Calculated results with some random noise added

crystal; system; method; remark; complex binding energy with E_F at the valence band's top [eV]
4H-SiC; F at an interstitial site in the first coordination shell of a single Be atom replacing Si; approximate HSE06; "the host may rearrange around Be_Si–F_i(+1); Be_Si–F_i can rearrange into a lower defect"; 2.54